Properties predicted by machine learning for possibly hypothetical materials (not simulated directly).

Within ML-r²SCAN, Y2CoRh3Ga4 intermetallic (P-4m2, No. 115) is found to have an E_coh of 4.80 eV/atom.
the zirconium cobalt tungsten oxide Zr2Co2W2O13 (Pna2_1, No. 33) was studied in ML-r²SCAN, where its maximum polar-mode LO frequency ωLO equals 958 cm-1.
Within ML-r²SCAN, Ga2Si4Pd12Au9 (P4mm, No. 99) is found to have a θD of 218 K.
Within ML-r²SCAN, La3Co2Sc9 intermetallic (Cmce, No. 64) is found to have a lowest energy among non-FM spin configurations, referenced to FM of -3 meV per magnetic atom.
LaRh3Ga2 intermetallic (Imm2, No. 44) was studied in ML-r²SCAN, where its N(EF) equals 0.421 per eV per atom.
HfPtP (Pnma) was studied in ML-r²SCAN, where its ε″ (interband, 1.25 eV) equals 18.6.
Li2YLuMo4O16 (R3, No. 146) (at 300 K) was studied in ML-r²SCAN, where its thermal-conductivity-weighted median phonon lifetime equals 3.09 ps.
YTa7O19 (yttrium heptatantalate) (I-4, No. 82) was studied in ML-r2SCAN shifted to the HSE06 gap, where its direct absorption onset at α = 1 μm⁻¹ equals 5.01 eV.